Q: What does ML-r²SCAN give for TiNi on Ge(001)?
A: The interfacial energy per unit area (γ_int) is 0.22 J m-2.